Surrogate-model predictions:

ML-DFT-r2SCAN predicts that CsCrO3Cl (space group Pnma) has an effective mass of a hole (m*h) of 11 m_0.
ML-DFT-r2SCAN gives LaCo6Sb6Pt5 (space group Amm2) a predicted band gap Eg of 0.0 eV.
ML-DFT-r2SCAN gives Ca2Si3O8 (space group P2_1/c) (at T = 300 K) a κL (isotopically pure) of 2.5 W m⁻¹ K⁻¹.
ML-DFT-r2SCAN predicts that Eu4CuNiH12(112) surface (space group P-4m2) has a vacuum work function of 2.6 eV.
an ML model of the study of adsorption in HSE06+D4 (starting from r²SCAN's structures) gives the (011) surface of Au8Al2Ge (space group C2/m) a HSE06-D4 adsorption energy of HCOO of -1.8 eV.
ML-DFT-r2SCAN gives Rb4U5O15 (space group P4/mmm) a formation energy of -3.2 eV/atom.
ML-DFT-r2SCAN predicts that the NiSb2/Si(100) metal-semiconductor junction has an interface energy E_int of 0.7 J m⁻².
ML-DFT-r2SCAN predicts that Cd3Sn(110) surface (space group Pm-3m) has a vacuum work function of 4.1 eV.